Estimates, from a fitted model

# ML-estimated E_g [eV]
Sr0.25Eu0.75H2 is 1.77
Rb0.9Cs0.1DyS2 is 3.76
In0.95Al0.05Sb is 0.31
TiAg2Se2N2O12 is 3.07
C4H19Cs18.9Na0.1Hg7N4Se19 is 2.09
Na0.32K0.68AsSe2 is 1.91
Na5B6S6 is 3.17
Ho0.2Sc0.8Cl3 is 5.16
CaZrO0.04S2.96 is 2.12
Na2Zn2(SO4)3 is 6.36
Ge0.8Sn0.2S2 is 3.14
RbSiSbS4 is 2.59
Sn0.99Ga0.01Te2 is 0.38
AgAl0.5Ga0.5Te2 is 1.69
Ba2NbCoO6 is 1.84
Lu2CF0.8H1.2 is 1.44
Mg2SiSe4 is 3.02
HfFe2Ag4Se4S3 is 0.74
Cs2Cu2.82Sr0.18SnF12 is 3.66
LiZn0.85Be0.15P is 2.16
Sr4.2Ba0.8Ir3O12 is 0.18
BaHgSn0.92Pb0.08S4 is 2.69
Cd3Dy2P4Se16 is 1.98
AgGeHgRbTe4 is 0.77
LaLiS2 is 3.08
La0.4Y0.6H3 is 2.28
Pb0.6Sr0.4Se is 1.35
Zn4.1GaSn0.9O7 is 3.11
MgBi6O10 is 3.04
triclinic C21Cl7H12N2O2 (P-1) is 2.11
Cr1.19Ga0.81O3 is 3.15
Ca4Yb2Ir2S11 is 1.08